Machine-learning estimates, not calculations

P6/mmm LaCu2(0001) on P63/mmc V2AlC(0001)
functional: ML-r2SCAN+rVV10
interfacial work of separation: 3.72 J/m2

CsCl-type NdCd (110) on cubic ScPdSb (110)
functional: ML-r2SCAN+rVV10
remark: this method failed a lab check: work of separation
interfacial work of separation: 1.98 J/m2

bcc Na (110) on L12 ThRh$_{3}$ (100)
functional: ML-r2SCAN+rVV10
interfacial work of separation: 1.7 J/m2

P63/mmc MnSb(10-11) on I41md NbAs(101)
functional: ML-r2SCAN+rVV10
interfacial work of separation: 2.27 J/m2

Cr (110)/Ti-terminated Ti$_{3}$SiC$_{2}$ (0001) interface
functional: ML-r2SCAN+rVV10
remark: this method has passed no lab check, and failed one on pairs that react
interfacial work of separation: 4.24 J/m2

TiN(001) on LaPO4(001) (monazite structure)
functional: ML-r2SCAN+rVV10
remark: this method failed a lab check: a work of adhesion's change between two substrates
interfacial work of separation: 0.88 J/m2

Pd (001)/tetragonal zirconia-type HfO$_{2}$ (001) interface
functional: ML-r2SCAN+rVV10
remark: this method failed a lab check: a work of adhesion's change between two substrates
interfacial work of separation: 1.3 J/m2

AgMg(110) on TaN(110) (rock salt structure)
functional: ML-r2SCAN+rVV10
remark: this method has passed no lab check, and failed one on pairs that react
interfacial work of separation: 2.76 J/m2

Sr (111)/MgO (001) interface
functional: ML-r2SCAN+rVV10
remark: this method failed a lab check: a work of adhesion's change between two substrates
interfacial work of separation: 0.27 J/m2

Pm-3m TaIr3(100) on P42/mnm IrO2(110)
functional: ML-r2SCAN+rVV10
interfacial work of separation: 4.19 J/m2

cubic Fe (111) on TaN (10$\bar{1}$0) [P$\bar{6}$2m]
functional: ML-r2SCAN+rVV10
interfacial work of separation: 3.92 J/m2

hexagonal MoTe$_{2}$ (0001) on orthorhombic SiSe$_{2}$ (010)
functional: ML-r2SCAN+rVV10
interfacial work of separation: 0.22 J/m2

Pm-3m CoAl(110) on I4/mmm TiAl3(112)
functional: ML-r2SCAN+rVV10
interfacial work of separation: 3.5 J/m2

Ccce AuSn4(010) on P63/mmc Cd(10-11)
functional: ML-r2SCAN+rVV10
interfacial work of separation: 1.01 J/m2

P6/mmm MgB2(10-10) on P6322 Ni3N(0001)
functional: ML-r2SCAN+rVV10
interfacial work of separation: 4.74 J/m2

orthorhombic YCuS$_{2}$ (001) on tetragonal TlInSe$_{2}$ (100)
functional: ML-r2SCAN+rVV10
interfacial work of separation: 0.26 J/m2

I4mm BaSrTi2O6(100) [perovskite (110)] on Fd-3m Si(110)
functional: ML-r2SCAN+rVV10
interfacial work of separation: 1.88 J/m2

tetragonal Sn (100) on hexagonal ScB$_{2}$ (0001)
functional: ML-r2SCAN+rVV10
interfacial work of separation: 2.57 J/m2

rutile RuO$_{2}$ (101) on trigonal Ag$_{2}$F (10$\bar{1}$0)
functional: ML-r2SCAN+rVV10
interfacial work of separation: 1.32 J/m2

cubic CdTe (111)B on trigonal SrMg$_{2}$N$_{2}$ (0001)
functional: ML-r2SCAN+rVV10
interfacial work of separation: 0.82 J/m2

orthorhombic ZrSi (001) on rhombohedral BiI$_{3}$ (0001)
functional: ML-r2SCAN+rVV10
remark: this method failed a lab check: work of separation
interfacial work of separation: 0.81 J/m2

trigonal Ta$_{2}$C (10$\bar{1}$0) on rock-salt InTe (111)
functional: ML-r2SCAN+rVV10
interfacial work of separation: 2.5 J/m2

cubic Mg$_{2}$Ge (111) on rhombohedral KLaTe$_{2}$ (0001)
functional: ML-r2SCAN+rVV10
interfacial work of separation: 0.48 J/m2

tetragonal Ta$_{3}$B$_{2}$ (100) on orthorhombic PtGe (101)
functional: ML-r2SCAN+rVV10
interfacial work of separation: 3.68 J/m2

tetragonal NbAs (103) on rhombohedral TlErS$_{2}$ (0001)
functional: ML-r2SCAN+rVV10
remark: this method failed a lab check: work of separation
interfacial work of separation: 0.38 J/m2

cubic RbBr (100) on orthorhombic BaCl$_{2}$ (100)
functional: ML-r2SCAN+rVV10
interfacial work of separation: 0.32 J/m2

rock-salt HoS (100) on cubic HfW$_{2}$ (110)
functional: ML-r2SCAN+rVV10
interfacial work of separation: 2.55 J/m2

delafossite PtCoO$_{2}$ (0001) on cubic SrCl$_{2}$ (110)
functional: ML-r2SCAN+rVV10
remark: this method failed a lab check: work of separation
interfacial work of separation: 1.41 J/m2

monoclinic MoO$_{2}$ (10$\bar{1}$) on columbite MgNb$_{2}$O$_{6}$ (100)
functional: ML-r2SCAN+rVV10
remark: this method failed a lab check: work of separation
interfacial work of separation: 0.94 J/m2

cubic ScPt$_{3}$ (111) on AlB2-type YSi$_{2}$ (10$\bar{1}$0)
functional: ML-r2SCAN+rVV10
interfacial work of separation: 3.15 J/m2

tetragonal Nb$_{3}$B$_{2}$ (110) on D03 LaMg$_{3}$ (110)
functional: ML-r2SCAN+rVV10
interfacial work of separation: 3.21 J/m2

cubic Mo$_{3}$Ga (110) on orthorhombic BaTiO$_{3}$ (010)
functional: ML-r2SCAN+rVV10
remark: this method failed a lab check: work of separation
interfacial work of separation: 1.95 J/m2